Estimated by a model fitted to DFT

{"formula": "P6_3/mmc Ti(0001) on a Pm-3m PbTiO3(100) substrate", "xc": "ML-estimated r2SCAN+rVV10", "remark": "this method failed a lab check: work of separation", "work of separation [J/m²]": 3.52}
{"formula": "P63/mmc Mg(0001) on Pm-3m RuAl(111)", "xc": "ML-estimated r2SCAN+rVV10", "work of separation [J/m²]": 3.28}
{"formula": "P4/nmm TaMoN(001) on a Pnnm CaCl2(110) substrate", "xc": "ML-estimated r2SCAN+rVV10", "remark": "this method failed a lab check: work of separation", "work of separation [J/m²]": 0.51}
{"formula": "Im-3m Fe(100) on Cmcm ZrSi2(001)", "xc": "ML-estimated r2SCAN+rVV10", "work of separation [J/m²]": 4.29}
{"formula": "Fm-3m SrF2(110) on a P2_1/m HfS3(001) substrate", "xc": "ML-estimated r2SCAN+rVV10", "work of separation [J/m²]": 0.26}
{"formula": "I4/mmm Gd2BiO2(103) on Fm-3m Au(100)", "xc": "ML-estimated r2SCAN+rVV10", "work of separation [J/m²]": 1.45}
{"formula": "Fd-3m Gd2Ti2O7(100) on Pa-3 MgTe2(100)", "xc": "ML-estimated r2SCAN+rVV10", "work of separation [J/m²]": 0.86}
{"formula": "Cmc21 MoP2(021) on P63/mmc Mg(0001)", "xc": "ML-estimated r2SCAN+rVV10", "work of separation [J/m²]": 1.9}
{"formula": "Cmcm SrSn(010) on a P-3m1 Sb2Te(0001) substrate", "xc": "ML-estimated r2SCAN+rVV10", "work of separation [J/m²]": 0.78}
{"formula": "P-3m1 HfTe2(0001) on a Fdd2 Ba3P4(010) substrate", "xc": "ML-estimated r2SCAN+rVV10", "remark": "this method failed a lab check: work of separation", "work of separation [J/m²]": 0.5}
{"formula": "Cmmm Ta5B6(010) on a P-3m1 Ta2C(0001) substrate", "xc": "ML-estimated r2SCAN+rVV10", "work of separation [J/m²]": 6.4}
{"formula": "P-6m2 NbN(10-11) on a Cmcm ScGe(001) substrate", "xc": "ML-estimated r2SCAN+rVV10", "work of separation [J/m²]": 2.55}
{"formula": "Pt(111) deposited on B-terminated HfB2(0001)", "xc": "ML-estimated r2SCAN+rVV10", "remark": "this method has passed no lab check, and failed one on pairs that react", "work of separation [J/m²]": 4.52}
{"formula": "Fm-3m Co2MnGa(110) on P-4m2 InGaSb2(100) [zincblende (110)]", "xc": "ML-estimated r2SCAN+rVV10", "remark": "this method failed a lab check: work of separation", "work of separation [J/m²]": 1.76}
{"formula": "Im-3m K(110) on a P6_3/mmc Hf(10-10) substrate", "xc": "ML-estimated r2SCAN+rVV10", "work of separation [J/m²]": 0.92}
{"formula": "Fm-3m YSb(100) on Pm-3m HoRh(110)", "xc": "ML-estimated r2SCAN+rVV10", "work of separation [J/m²]": 1.67}